ML estimates for materials that may not exist (not first-principles results):

Compound, Space group, Method, Optical birefringence (λ → ∞)
Ag1 Cd1 K7 Te11 Zr3, #9, ML-r²SCAN+rVV10 shifted to the HSE06 gap, 0.134
B4 H16 Lu1 Rb1, #88, ML-r²SCAN shifted to the HSE06 gap, 0.0043
C3 K4 O9 Rb2, #8, ML-r²SCAN shifted to the HSE06 gap, 0.053
B6 Cd2 Rb2 Se3 Te9, #164, ML-r²SCAN shifted to the HSE06 gap, 0.178
As2 La1 O8 Y1, #82, ML-r²SCAN shifted to the HSE06 gap, 0.032
Bi2MgS4, Pnma, ML-r²SCAN shifted to the HSE06 gap, 0.129
As1 In3 S6, #11, ML-r²SCAN+rVV10 shifted to the HSE06 gap, 0.221
O6 Pd1 V2, #5, ML-r²SCAN+U+rVV10 shifted to the HSE06 gap, 0.30